cubic Ga4Sb3As in P-43m, cubic, Al_Ga, growth conditions most conducive to defect formation; ML-r²SCAN+rVV10 with HSE06 band edges (remark: further charges may be stable); formation energy for EF in the middle of the band gap 0.1 eV
a-ZrMgOx (Zr:Mg = 79:21); ML-r²SCAN with HSE06's shift (remark: a learned potential made the glass; this method failed a lab check); estimated Tauc bandgap Eg 5.2 eV
CdZnTeS in R3m, (11-20) surface, from the bulk band edges; ML-DFT (r2SCAN); ionisation energy 5.2 eV
monoclinic Th3Y3GeTe10 in Cm, monoclinic; ML-r²SCAN and r²SCAN+rVV10; electronic contribution to the dielectric constant 10
orthorhombic Ag2BaSiTe2S2 in Cmcm, orthorhombic; ML-r²SCAN and r²SCAN+rVV10; low-frequency dielectric constant 12
a-HfO2 covered by Ti3Be; ML-DFT (r2SCAN) (remark: a learned potential made the glass); unrelaxed work of separation 4.0 J/m²
triclinic Cs4GeO4 in P-1, triclinic, Mn_O; ML-hybrid DFT (HSE06) (remark: further charges may be stable); (+/0) level relative to the valence band maximum 2.5 eV
rhombohedral NaSmO2(0001) surface in R-3m, rhombohedral; ML-DFT (r2SCAN); surface energy σ 0.7 J/m²
tetragonal NiSc2Zr5Ge8(201) surface in P4/nmm, tetragonal; ML-DFT (r2SCAN); surface energy σ 1.5 J/m²
Sr6Zr5Co2Pd4O24 in I41md; ML-DFT (r2SCAN); conduction-band effective mass 1.2 m₀
a-Hf-La-O-N (cation ratio Hf:La = 71:29, N/(N+O) = 0.17); ML-DFT (r2SCAN) (remark: a learned potential made the glass); total dielectric constant (electronic + ionic) 22
Pm-3m ZrRh3(110) on F-43m SiGe(110); ML-r²SCAN+rVV10 with HSE06 band edges (remark: this method failed a lab check); Ec − EF at the interface 0.8 eV
a-SiO1.45N0.36/InP heterojunction; ML-r²SCAN with hybrid band edges (remark: a learned potential made the glass; this method failed a lab check); conduction-band offset ΔEc (Si1O1.45N0.36 relative to InP) 4.1 eV
Zr2Ti3Zn6Ga in R-3m, (0001) surface; ML-DFT (r2SCAN); surface energy σ 1.7 J/m²
triclinic AuP3O9 in P-1, triclinic; ML-DFT (r2SCAN); conduction-band effective mass 9 m₀
orthorhombic ZnSe(100) surface in Amm2, orthorhombic; ML-r²SCAN+rVV10; surface energy σ 0.5 J/m²
rhombohedral HfRaBa3O6 in R-3c, rhombohedral; ML-hybrid DFT (HSE06); estimated energy band gap 4.6 eV
orthorhombic RhNbO4 in Cmmm, orthorhombic, neutral V_O, oxygen chemical potential at its upper limit; ML-DFT (r2SCAN); formation enthalpy 3.6 eV
hexagonal LaGeSe(11-20) surface in P-6m2, hexagonal; ML-DFT (r2SCAN); E_vac − EF 3.4 eV
Fdd2 PtF4(010) on P63/mmc MoSe2(0001), fit 2; ML-r²SCAN+rVV10 (remark: this method failed a lab check); work of separation 0.5 J/m²
amorphous Sn62Zn21Lu13In4 oxide; ML-r²SCAN+rVV10 (remark: a learned potential made the glass); dens. 6.9 g/cm^3
orthorhombic MnAsGe(001) surface in Cmcm, orthorhombic; ML-DFT (r2SCAN); E_vac − EF 4.7 eV
orthorhombic TaCa2Li3O6(001) surface in Fddd, orthorhombic, from the bulk band edges; ML-hybrid DFT (HSE06); ionisation energy 5.7 eV
tetragonal SnZn2SiN4 in I-42m, tetragonal; ML-DFT (r2SCAN); K0 183 GPa